Estimates for ideal, clean interfaces

According to surrogate r2SCAN+rVV10, cubic ScSe(100) on C15 LuIr2(111) has a W_sep of 2.67 J/m^2.
At the surrogate r2SCAN+rVV10 level, rhombohedral As(0001) on body-centered tetragonal In(110) shows a W_sep of 0.51 J/m^2.